Machine-learning estimates, not calculations

Crystal; Space group; System; Theory; Remark; Result
monoclinic HfO2; -; Na_i–F_O pair; estimated HSE; shallow levels aren't counted; charge-state transition level (−1/−2) referenced to the VBM 5.63 eV
θ-Al2O3; -; interstitial scandium diffusion, q=+3; ML-HSE; -; migration barrier 1.16 eV
4H-SiC; P6_3mc; Ga_Si–F_Si pair; surrogate HSE; shallow levels aren't counted; charge-state transition level (−1/−2) referenced to the VBM 2.62 eV
AlN; P63mc; Sb migration by the interstitial mechanism, wurtzite, charge +1; estimated r²SCAN; -; migration barrier 1.6 eV
monoclinic ordered Hf0.5Zr0.5O2; Pc; v_O–Li_Hf pair, alloy with ordered site occupancy; ML-estimated HSE; shallow levels aren't counted; charge-state transition level (−1/−2) referenced to the VBM 4.71 eV
m-ZrO2; -; Si_Zr–Mo_Zr pair; ML-HSE; -; E_b for Fermi level in the middle of the gap (> 0 is attractive) 0.61 eV
SiO2; P3221; Cr migration by the interstitial mechanism, α-quartz, charge +1; estimated r²SCAN; -; migration barrier 0.36 eV
MgO; Fm-3m; C on O's site next to Li on Mg's site; ML-HSE; -; E_b for C_O^{•} + Li_Mg′ → (C_O-Li_Mg)^{×} (> 0 is attractive) 1.02 eV
hexagonal La2O3; -; interstitial cadmium diffusion, q=+2; ML-predicted r²SCAN; -; migration barrier 0.68 eV
GaN; -; v_Ga–Cl_N pair; ML-estimated HSE; -; E_b for Cl_N^{••} + v_Ga′′′ → (Cl_N-v_Ga)′ (> 0 is attractive) 4.7 eV
tetragonal GeO2; -; Mo_Ge–C_Ge pair; surrogate HSE; shallow levels aren't counted; charge-state transition level (0/−1) referenced to the VBM 3.73 eV
ZnO; -; Nb_Zn–In_Zn pair; ML-HSE; -; E_b for In_Zn^{•} + Nb_Zn^{•} → (In_Zn-Nb_Zn)^{••} (> 0 is attractive) -0.4 eV
monoclinic Ga2O3; -; Hf_Ga–Hf_Ga pair; ML-HSE; -; E_b for Hf_Ga^{•} + Hf_Ga^{•} → (Hf_Ga-Hf_Ga)^{••} (> 0 is attractive) -0.32 eV